{"formula": "Ta2In2O5", "sg": "Pm", "xc": "ML-DFT (r2SCAN)", "Young's modulus [GPa]": 86}